Properties predicted by machine learning for known or invented materials (not first-principles results)

an ML model of a learned potential predicts that a-GaGeSiSe (atomic ratio Ga:Ge:Si:Se = 34:29:25:12) has a density of 4.51 g/cm^3.
an ML model of a learned potential gives amorphous As52Mg48 oxide a density of 3.51 g/cm^3.
an ML model of a learned potential gives amorphous Mg54Al35Si11 oxide a density of 2.84 g/cm^3.
an ML model of a learned potential gives a-Ga–Sr–O (26.8 at.% Ga, 16.5 at.% Sr and 56.7 at.% O) a density of 4.26 g/cm^3.
an ML model of a learned potential gives a-Y–Al–Si–Sr–O (16.2 at.% Y, 13.5 at.% Al, 7.7 at.% Si, 1.2 at.% Sr and 61.3 at.% O) a density of 3.91 g/cm^3.
an ML model of a learned potential gives a-SbTeSe (atomic ratio Sb:Te:Se = 7:86:7) a density of 5.87 g/cm^3.
an ML model of a learned potential gives amorphous As81Sr9Y5Al5 oxide a density of 3.71 g/cm^3.
an ML model of a learned potential gives amorphous Ga14Si6Se70S10 a density of 3.90 g/cm^3.
an ML model of a learned potential predicts that amorphous Si53Cd38Sc9 oxide has a density of 3.32 g/cm^3.
an ML model of a learned potential gives a-Si–Mg–O (25.7 at.% Si, 11.5 at.% Mg and 62.8 at.% O) a density of 2.40 g/cm^3.
an ML model of a learned potential gives a-Si–Al–Ti–Y–O–N (26.2 at.% Si, 9.1 at.% Al, 1.5 at.% Ti, 1.1 at.% Y, 44.7 at.% O and 17.4 at.% N) a density of 2.73 g/cm^3.
an ML model of a learned potential gives a-AsSbSe (atomic ratio As:Sb:Se = 9:47:44) a density of 5.40 g/cm^3.
an ML model of a learned potential gives a-Si–Nb–La–O (22.5 at.% Si, 6 at.% Nb, 4.6 at.% La and 66.9 at.% O) a density of 3.18 g/cm^3.
an ML model of a learned potential gives a-Si–Al–O–N (20.2 at.% Si, 18.6 at.% Al, 47.1 at.% O and 14.1 at.% N) a density of 2.71 g/cm^3.
an ML model of a learned potential gives amorphous Si52Mg43Ta5 oxide a density of 2.92 g/cm^3.
an ML model of a learned potential gives a-SiAsTe (atomic ratio Si:As:Te = 12:10:78) a density of 5.19 g/cm^3.